Learned estimates of DFT results for materials that may not exist (not first-principles results)

| Compound | Theory | Remark | Threshold voltage shift [V] |
|---|---|---|---|
| amorphous SiO2/HfO2 with an oxide layer of 50% Hg and 50% Mg, at 10.9×10¹⁴ cations/cm² | ML-r2SCAN meta-GGA | a learned potential made the glass; this method failed a lab check; the HfO2 is largely crystalline | -0.65 |
| amorphous SiO2/HfO2 with an oxide layer of 75% B and 25% Eu | ML-r2SCAN meta-GGA | a learned potential made the glass; this method failed a lab check; the HfO2 is largely crystalline | -0.27 |
| amorphous SiO2/HfO2 with an oxide layer of 75% Gd and 25% Rb | ML-r2SCAN meta-GGA | a learned potential made the glass; this method failed a lab check; the HfO2 is largely crystalline | -0.86 |
| a-SiO2/a-HfO2 interface with In–Ta oxide interlayer (cation ratio 75:25) | ML-r2SCAN meta-GGA | a learned potential made the glass; this method failed a lab check; the HfO2 is largely crystalline | -0.12 |
| a-SiO2/a-HfO2 interface with Rb–Ba oxide interlayer (cation ratio 75:25) | ML-r2SCAN meta-GGA | a learned potential made the glass; this method failed a lab check; the HfO2 is largely crystalline | -2.05 |
| a-SiO2/a-HfO2 interface with W–Ce oxide interlayer (cation ratio 75:25) | ML-r2SCAN meta-GGA | a learned potential made the glass; this method failed a lab check; the HfO2 is largely crystalline | -0.39 |
| a-SiO2/a-HfO2 interface with Pr–Pb oxide interlayer (cation ratio 75:25) | ML-r2SCAN meta-GGA | a learned potential made the glass; this method failed a lab check; the HfO2 is largely crystalline | -0.72 |
| a-SiO2/a-HfO2 interface with Ce–P oxide interlayer (cation ratio 75:25) | ML-r2SCAN meta-GGA | a learned potential made the glass; this method failed a lab check; the HfO2 is largely crystalline | -0.56 |
| a-SiO2/a-HfO2 interface with Dy–Tm oxide interlayer (cation ratio 50:50) | ML-r2SCAN meta-GGA | a learned potential made the glass; this method failed a lab check; the HfO2 is largely crystalline | -0.32 |
| a-SiO2/a-HfO2 interface with Yb–U oxide interlayer (cation ratio 75:25) | ML-r2SCAN meta-GGA | a learned potential made the glass; this method failed a lab check; the HfO2 is largely crystalline | -0.15 |
| a-SiO2/a-HfO2 interface with Pb–Ga oxide interlayer (cation ratio 75:25) | ML-r2SCAN meta-GGA | a learned potential made the glass; this method failed a lab check; the HfO2 is largely crystalline | -0.77 |
| amorphous SiO2/HfO2 with an oxide layer of 50% Ti and 50% Y | ML-r2SCAN meta-GGA | a learned potential made the glass; this method failed a lab check; the HfO2 is largely crystalline | -0.18 |
| amorphous SiO2/HfO2 with an oxide layer of 50% B and 50% Ta | ML-r2SCAN meta-GGA | a learned potential made the glass; this method failed a lab check; the HfO2 is largely crystalline | -0.22 |
| a-SiO2/a-HfO2 interface with Ga–Nb oxide interlayer (cation ratio 50:50) | ML-r2SCAN meta-GGA | a learned potential made the glass; this method failed a lab check; the HfO2 is largely crystalline | 0.00 |
| amorphous SiO2/HfO2 with an oxide layer of 75% B and 25% Sn | ML-r2SCAN meta-GGA | a learned potential made the glass; this method failed a lab check; the HfO2 is largely crystalline | -0.13 |
| a-SiO2/a-HfO2 interface with In–Nb oxide interlayer (cation ratio 75:25) | ML-r2SCAN meta-GGA | a learned potential made the glass; this method failed a lab check; the HfO2 is largely crystalline | -0.12 |
| a-SiO2/a-HfO2 interface with Te–Sc oxide interlayer (cation ratio 75:25) | ML-r2SCAN meta-GGA | a learned potential made the glass; this method failed a lab check; the HfO2 is largely crystalline | -0.70 |
| a-SiO2/a-HfO2 interface with Sc–W oxide interlayer (cation ratio 75:25) | ML-r2SCAN meta-GGA | a learned potential made the glass; this method failed a lab check; the HfO2 is largely crystalline | -0.12 |
| a-SiO2/a-HfO2 interface with Be–Sn oxide interlayer (cation ratio 50:50) | ML-r2SCAN meta-GGA | a learned potential made the glass; this method failed a lab check; the HfO2 is largely crystalline | 0.02 |
| a-SiO2/a-HfO2 interface with Zr–Tl oxide interlayer (cation ratio 75:25) | ML-r2SCAN meta-GGA | a learned potential made the glass; this method failed a lab check; the HfO2 is largely crystalline | -0.35 |
| a-SiO2/a-HfO2 interface with Al–Lu oxide interlayer (cation ratio 50:50) | ML-r2SCAN meta-GGA | a learned potential made the glass; this method failed a lab check; the HfO2 is largely crystalline | -0.09 |
| amorphous SiO2/HfO2 with an oxide layer of 75% Ag and 25% Lu | ML-r2SCAN meta-GGA | a learned potential made the glass; this method failed a lab check; the HfO2 is largely crystalline | -0.87 |
| amorphous SiO2/HfO2 with an oxide layer of 50% Gd and 50% Sc, at 10.9×10¹⁴ cations/cm² | ML-r2SCAN meta-GGA | a learned potential made the glass; this method failed a lab check; the HfO2 is largely crystalline | -0.30 |
| amorphous SiO2/HfO2 with a dipole layer of In oxide (3.6×10¹⁴ cations/cm²) | ML-r2SCAN meta-GGA | a learned potential made the glass; this method failed a lab check; the HfO2 is largely crystalline | -0.17 |